Surrogate-model predictions

Compound	Method	Remark	Work of separation (WoS) [J/m2]
film of MnAl(001) (P4/mmm) on BAs(110) (F-43m)	estimated r2SCAN+rVV10	this method failed a lab check: work of separation	2.73
film of Ti5Se4(110) (I4/m) on MgPd(100) (Pm-3m)	estimated r2SCAN+rVV10	-	1.66
film of C(0001) (P63/mmc) on SrV2O6(100) (Pnma)	estimated r2SCAN+rVV10	this method failed a lab check: work of separation	0.29
film of Ge(100) (Fd-3m) on CuAlO2(01-12) (R-3m)	estimated r2SCAN+rVV10	-	0.84
P63/mmc Mg(0001) on Ima2 Ca2Ga2O5(110)	estimated r2SCAN+rVV10	this method failed a lab check: work of separation	1.36
film of Pd3Te2(110) (Cmcm) on TaRu(111) (P4/mmm)	estimated r2SCAN+rVV10	-	3.67
film of Co(0001) (P63/mmc) on BiI3(0001) (R-3)	estimated r2SCAN+rVV10	this method failed a lab check: work of separation	0.86
film of Pt(100) (Fm-3m) on Al(100) (Fm-3m)	estimated r2SCAN+rVV10	-	6.08
film of Cu(111) (Fm-3m) on Mg2SiO4(100) (Pnma)	estimated r2SCAN+rVV10	this method failed a lab check: work of separation	0.88
film of TaSi2(0001) (P6422) on MnTe(10-12) (P63/mmc)	estimated r2SCAN+rVV10	this method failed a lab check: work of separation	1.59
film of Co(110) (Fm-3m) on MoO2(100) (P42/mnm)	estimated r2SCAN+rVV10	-	1.85
I4/mmm TiAl3(101) on P-31m Ta2N(10-10)	estimated r2SCAN+rVV10	-	4.13